Machine-learning estimates, not calculations

1. HfSiO4 (space group I41/amd), beryllium substituting for silicon neighboring antimony substituting for silicon: estimated DFT-HSE06 (remark: shallow levels aren't counted) (−3/−1) thermodynamic transition level above the valence band edge 5.31 eV
2. 3C-GaP, bromine substituting for phosphorus neighboring a nitrogen interstitial defect: ML-predicted DFT-HSE06 (remark: shallow levels aren't counted) (−1/+1) thermodynamic transition level above the valence band edge 1.99 eV
3. 3C-SiC, phosphorus substituting for silicon neighboring tungsten substituting for silicon: ML-DFT-HSE06 (remark: shallow levels aren't counted) (+1/+2) thermodynamic transition level above the valence band edge 1.35 eV
4. rutile GeO2 (space group P42/mnm), antimony substituting for germanium neighboring a beryllium interstitial defect: ML-DFT-HSE06 (remark: shallow levels aren't counted) (+1/+3) thermodynamic transition level above the valence band edge 3.31 eV
5. rutile TiO2 (space group P42/mnm), boron substituting for titanium neighboring a fluorine interstitial defect: ML-DFT-HSE06 (remark: shallow levels aren't counted) (−2/0) thermodynamic transition level above the valence band edge 1.02 eV
6. monoclinic HfO2 (space group P21/c), vacancy of Hf next to a vacancy of Hf: ML-estimated DFT-HSE06 (remark: shallow levels aren't counted) (−3/−2) thermodynamic transition level above the valence band edge 2.19 eV
7. ZnGaInO4 (space group P2/m), lithium substituting for gallium neighboring titanium substituting for gallium, alloy with ordered site occupancy: ML-DFT-HSE06 (remark: shallow levels aren't counted) (−1/0) thermodynamic transition level above the valence band edge 0.73 eV
8. wurtzite AlN (space group P63mc), iron substituting for aluminum neighboring hafnium substituting for aluminum: ML-estimated DFT-HSE06 (remark: shallow levels aren't counted) (−2/−1) thermodynamic transition level above the valence band edge 5.57 eV
9. wurtzite ZnO, silver substituting for zinc neighboring copper substituting for zinc: estimated DFT-HSE06 (remark: shallow levels aren't counted) (−1/0) thermodynamic transition level above the valence band edge 1.21 eV
10. c-Si, copper interstitial defect neighboring a hydrogen interstitial defect: surrogate DFT-HSE06 (remark: shallow levels aren't counted) (0/+2) thermodynamic transition level above the valence band edge 0.04 eV
11. tetragonal rutile SnO2, indium substituting for tin neighboring tellurium substituting for oxygen: ML-DFT-HSE06 (remark: shallow levels aren't counted) (+3/+5) thermodynamic transition level above the valence band edge 0.78 eV
12. ceria (CeO2), nickel substituting for cerium neighboring rhenium substituting for cerium: ML-predicted DFT-HSE06 (remark: shallow levels aren't counted) (+2/+3) thermodynamic transition level above the valence band edge 1.07 eV